# Output of a DFT surrogate for real and hypothetical materials

[ML-r2SCAN+rVV10 with HSE06 band edges] B7AlSb8 (space group F-43m), Sb on B's site (remark: further charges may be stable): transition level above valence band (+1/0) = 0.91 eV
[ML-DD-RSH-CAM] orthorhombic CaYCuTeSe2 (space group Cmcm, no. 63), fluorine atom occupying a selenium lattice site (remark: further charges may be stable): transition level above valence band (+1/0) = 1.71 eV
[ML-r2SCAN with HSE06 band edges] monoclinic Ba4Ca5Fe2O12 (space group C2/c, no. 15), oxygen vacancy (remark: further charges may be stable): transition level above valence band (+1/0) = 2.95 eV
[ML-HSE06] Pa2OF8 (space group C2/m), O vacancy (remark: further charges may be stable): transition level above valence band (+1/0) = 4.52 eV
[ML-DD-RSH-CAM] CuInO2 (space group R-3m), Sn on In's site (remark: further charges may be stable): transition level above valence band (+1/0) = 2.39 eV
[ML-r2SCAN with HSE06 band edges] monoclinic Cd4OSe3 (space group P2_1/c, no. 14), nitrogen atom occupying an oxygen lattice site (remark: further charges may be stable): transition level above valence band (+1/0) = 0.22 eV
[ML-HSE06] tetragonal cadmium diphosphide (CdP2) (space group P4_32_12, no. 96), sulfur atom occupying a phosphorus lattice site (remark: further charges may be stable): transition level above valence band (+1/0) = 1.57 eV
[ML-HSE06] cubic ordered ZnS0.25Se0.75 (space group P-43m, no. 215), aluminum atom occupying a zinc lattice site (remark: further charges may be stable): transition level above valence band (+1/0) = 2.57 eV
[ML-HSE06] RbNbO3 (space group Cm), Ti on Rb's site (remark: further charges may be stable): transition level above valence band (+1/0) = 3.78 eV
[ML-DD-RSH-CAM] HgCd2Te3 (space group Cmc21), Cr on Cd's site (remark: further charges may be stable): transition level above valence band (+1/0) = 0.14 eV
[ML-r2SCAN with HSE06 band edges] triclinic ordered In0.5Ga1.5O3 (space group P-1, no. 2), germanium atom occupying an indium lattice site (remark: further charges may be stable): transition level above valence band (+1/0) = 3.73 eV
[ML-r2SCAN+rVV10 with HSE06 band edges] monoclinic In5GaS7 (space group P2_1/m, no. 11), aluminum atom occupying a sulfur lattice site (remark: further charges may be stable): transition level above valence band (+1/0) = 0.73 eV